Machine-learning estimates, not calculations

Task: estimate the surrogate hybrid DFT (HSE06) result for Si_Sc–Y_Sc in bixbyite Sc2O3.
Answer: complex binding energy (Fermi level in the middle of the gap, positive = bound) 0.26 eV

Q: What does ML-estimated hybrid DFT (HSE06) give for Al_Hf–Be_Hf in m-HfO2?
A: The complex binding energy (neutral pair from neutral constituents, positive = bound) is 1.5 eV.

Task: estimate the ML-estimated hybrid DFT (HSE06) result for Na_Ga–Zn_Ga in GaSb (gallium antimonide).
Answer: complex binding energy (neutral pair from neutral constituents, positive = bound) 0.21 eV

Task: estimate the estimated hybrid DFT (HSE06) result for O_i–O_i in Ge.
Answer: complex binding energy (O_i× + O_i× -> (O_i–O_i)×, positive = bound) 0.6 eV

Q: What does surrogate hybrid DFT (HSE06) give for Fe_Si–K_i in sinoite (Si2N2O)?
A: The complex binding energy (Fermi level at the conduction band minimum, positive = bound) is -0.12 eV.

Q: What does ML-predicted hybrid DFT (HSE06) give for Ga on Si's site next to interstitial K in diamond cubic Si (space group Fd-3m)?
A: The complex binding energy (Fermi level at the valence band maximum, positive = bound) is 0.6 eV.

Q: What does ML-predicted hybrid DFT (HSE06) give for a silicon atom occupying an aluminum lattice site paired with the vanadium interstitial in AlN (aluminum nitride)?
A: The complex binding energy (Si_Al• + vanadium_i′ -> (Si_Al–vanadium_i)×, positive = bound) is 1.29 eV.

Task: estimate the estimated hybrid DFT (HSE06) result for In_Al–Te_As in AlAs (aluminum arsenide).
Answer: complex binding energy (In_Al× + Te_As• -> (In_Al–Te_As)•, positive = bound) 0.04 eV